Estimates, from a fitted model

Each compound, then its ML-estimated band gap [electron-volts]
CdBiSe2I0.95F0.05 is 1.37
As4 Gd2 S16 Sr3 is 2.40
Cr0.3Fe1.7O3 is 1.95
Hg1 K2 S2 (space group Cmc2$_1$, #36) is 2.85
Ag3 Be1 F3 H4 N2 (space group C2/c, #15) is 3.22
K3Y0.97Ce0.03P2O8 is 7.61
Sb$_{1.6}$As$_{0.4}$O$_3$ is 3.37
Be1 I2 O6 is 4.22
Sb6 Sn1 Te10 is 0.32
NP$_{0.95}$Sb$_{0.05}$ is 2.88
Tl4SnSe3 is 0.35
O3 Pt1 Sr2 is 1.52
Zn$_{0.96}$Mg$_{0.04}$Te (space group P6$_3$mc, #186) is 2.36
In$_2$HgTe$_{3.88}$Se$_{0.12}$ is 0.95
K2In3AgTe6 is 1.27
Zn$_{0.98}$Fe$_{0.02}$O is 3.33
AgIn$_{0.53}$Al$_{0.47}$Se$_2$ is 1.85
Tl3B3H8O10 is 4.14
As4 S7 Sn1 is 1.85
Ba2 Cu1 O6 S1 is 2.82
CuSe$_{0.1}$O$_{0.9}$ is 1.70
V$_{0.98}$Sn$_{0.02}$Br$_2$ is 3.02
Gd1 Ho1 Te3 Zn1 is 0.94
Cs3 O32 P9 Te4 is 4.40